Values estimated by a neural network for real and hypothetical materials

With ML-r²SCAN, we obtain for Lu<sub>2</sub>O<sub>4</sub>Zn (Pnma, #62) an electronic contribution to the dielectric constant from r2SCAN of 3.8.
Calculations on TiVO4 (I41/a) with ML-r²SCAN+U and HSE06 yield a high-frequency dielectric constant of 6.3.
With ML-r²SCAN, we obtain for Y8TlIn7O24 (R-3) an electronic contribution to the dielectric constant from r2SCAN of 4.2.
Calculations on BaLaAgTe3 (Cmcm) with ML-r²SCAN yield an electronic contribution to the dielectric constant from r2SCAN of 7.5.
With ML-r²SCAN+U and HSE06, we obtain for RaMn2F6 (P-31m) a high-frequency dielectric constant of 2.2.
With ML-HSE, we obtain for Ba<sub>2</sub>Ga<sub>3</sub>O<sub>9</sub>Sc<sub>2</sub> (P2<sub>1</sub>/c, #14) a high-frequency dielectric constant of 3.7.
Calculations on F<sub>6</sub>FeNaNi (P-31c, #163) with ML-r²SCAN+U and HSE06 yield a high-frequency dielectric constant of 2.2.
With ML-HSE, we obtain for RbLiScBr5 (P212121) a high-frequency dielectric constant of 3.1.
Calculations on O<sub>5</sub>Sc<sub>2</sub>Ti (P1, #1) with ML-r²SCAN yield a high-frequency dielectric constant of 4.6.
Calculations on ClLuO<sub>3</sub>Se (Pnma, #62) with ML-HSE yield a high-frequency dielectric constant of 3.1.
Calculations on InNaP<sub>2</sub>S<sub>6</sub> (C2, #5) with ML-r²SCAN yield an electronic contribution to the dielectric constant from r2SCAN of 5.0.
With ML-r²SCAN, we obtain for Ba<sub>2</sub>MgO<sub>7</sub>Si<sub>2</sub> (C2/c, #15) a high-frequency dielectric constant of 2.9.
With ML-r²SCAN, we obtain for Cu<sub>4</sub>Mg<sub>2</sub>O<sub>11</sub>PdW (P321, #150) an electronic contribution to the dielectric constant from r2SCAN of 6.5.
With ML-r²SCAN, we obtain for Pb2ZrS4 (Pbam) a high-frequency dielectric constant of 9.
With ML-r²SCAN, we obtain for Bi<sub>2</sub>SiTe<sub>5</sub> (C2/c, #15) a high-frequency dielectric constant of 16.
With ML-HSE, we obtain for Li<sub>2</sub>NpO<sub>6</sub>Y (P-3, #147) a high-frequency dielectric constant of 4.0.